{"formula": "SnCuK₃Si₃", "sg": "C2, no. 5", "xc": "ML-G0W0 with spin-orbit coupling", "estimated VBM–CBM gap [eV]": 1.62}